# ML estimates for materials that may not exist (not first-principles results)

Calculations on Pt<sub>4</sub>Y<sub>3</sub> [R-3] with ML-r²SCAN yield an estimated band-gap energy of 0.00 eV.
Calculations on a FeSrSi<sub>2</sub>O<sub>6</sub>(110) slab [I4/m] (from the bulk band edges) with ML-r²SCAN yield an IP of 4.73 eV.
With ML-r²SCAN+rVV10, we obtain for PSe<sub>2</sub> [P2<sub>1</sub>/c] a κ<sub>L</sub> (avg., isotopically pure, 300 K, r2SCAN-BTE) of 0.89 W/(m K).
Calculations on antimony replacing selenium in AgRbSe<sub>4</sub> [P2<sub>1</sub>2<sub>1</sub>2<sub>1</sub>] with ML-r²SCAN+rVV10 with HSE06 band edges (remark: further charges may be stable) yield a (0/-1) thermodynamic transition level above the valence band edge of 1.07 eV.
With ML-r²SCAN+rVV10 with HSE06 band edges, we obtain for Re(0001)/single-layer MoS<sub>2</sub> (remark: this method failed a lab check) an n-type Schottky barrier height of 0.60 eV.
Calculations on interstitial hydrogen in cubic Mo<sub>2</sub>HfO<sub>8</sub> [P2<sub>1</sub>3] with ML-HSE (remark: further charges may be stable) yield a (+1/0) thermodynamic transition level above the valence band edge of 3.68 eV.
With ML-r²SCAN+rVV10, we obtain for a-Hf<sub>0.59</sub>Ta<sub>0.34</sub>Pb<sub>0.07</sub>O<sub>2.1</sub> (remark: a learned potential made the glass) an E of 118 GPa.
With ML-r²SCAN, we obtain for Lu<sub>2</sub>Ba<sub>3</sub>O<sub>5</sub>S [P4/mmm] a CBM effective mass of 0.56 m_e.
With ML-r²SCAN+rVV10, we obtain for PtCa<sub>2</sub>Ba [Cmcm] a K<sub>0</sub> of 23.8 GPa.
With ML-r²SCAN, we obtain for a (010)-oriented surface of luberoite (Pt<sub>5</sub>Se<sub>4</sub>) a work function Φ of 5.37 eV.
With ML-r²SCAN+rVV10, we obtain for the TaN(11-20) (P-6m2)/tetragonal TiAl<sub>3</sub>(001) interface (remark: this method failed a lab check) a work per unit area to separate the interface into two free surfaces of 3.91 J/m2.
With ML-r²SCAN, we obtain for Ru and W on each other's sites in W<sub>2</sub>RuO<sub>6</sub> [C2/c] (charge: 0) a site-exchange energy for two neighboring atoms of 1.72 eV.